Crystal & Functional & Result \\
\hline
orthorhombic AgCuS (001) grown on monoclinic Ga2O3 (100) & ML-r2SCAN+rVV10 with HSE06 band edges & valence band offset of AgCuS with respect to Ga2O3 3.10 eV \\
F-43m AlAs(110) on Ima2 Ca2Ga2O5(010) & ML-r2SCAN+rVV10 with HSE06 band edges & valence band offset of AlAs with respect to Ca2Ga2O5 2.45 eV \\